# ML estimates for known or invented materials

ML-r2SCAN with HSE06's shift run on melt-quenched amorphous Ta11Si5Te37S47 (remark: a learned potential made the glass; this method failed a lab check) finished: predicted band gap energy by the Tauc method = 0.87 eV
ML-r²SCAN run on Ag2Te5 (R-3m) (remark: without LO-TO splitting) finished: top zone-centre optical mode = 146 cm-1
ML-r²SCAN run on Y6TaCo3Ni2 (P42nm) finished: incompressibility = 78 GPa
ML-r2SCAN+U run on FeTi4Ge2TaO16 (C2/m) finished: shear modulus = 116 GPa
ML-r2SCAN+rVV10 run on melt-quenched amorphous 52.6MgO-28.4GeO2-13.7TiO2-5.3Y2O3 (mol%) (remark: a learned potential made the glass) finished: formation energy E_f = -2.75 eV atom⁻¹
ML-r²SCAN run on K2Sr3CaH2S2O14 (R-3) finished: heat of formation = -2.32 eV atom⁻¹
ML-HSE run on LiNbMoSe4 (P-3m1) finished: predicted bandgap energy = 0.86 eV
an ML model of the bands' velocities (r2SCAN, with PBEsol's spin-orbit correction) run on MnFe (Pm-3m) finished: intraband plasma energy at the r2SCAN level = 4.21 eV
ML-r²SCAN run on melt-quenched amorphous 47.1Ta2O5-42.6TiO2-10.3ZrO2 (mol%) (remark: a learned potential made the glass) finished: static k value = 21.7
ML-r²SCAN run on Sr2CdZnS4(101) surface (I-42m) finished: VBM depth below vacuum = 5.14 eV
ML-r²SCAN run on bcc In, isolated Te solute atom finished: enthalpy of dissolution of the solute from its elemental form = 0.13 eV
ML-r²SCAN run on Pd2As/Cd2SeTe (110) interface finished: interface energy per unit area = 0.56 J m-2
ML-r2SCAN+rVV10 run on α-In2Se3 monolayer (tetrahedral In down) on a Re (10-10) electrode finished: unrelaxed work of adhesion = 4.63 J m-2
ML-r2SCAN+rVV10 run on Ba3Mg3Zn2Cl16 (C2/m) finished: electron effective mass m* = 0.54 mₑ
ML-r2SCAN+rVV10 run on SrYCuTe3 (Cmcm) finished: incompressibility = 42.2 GPa
ML-r2SCAN+rVV10 run on CuNb2F14 (C2) finished: heat of formation = -2.75 eV atom⁻¹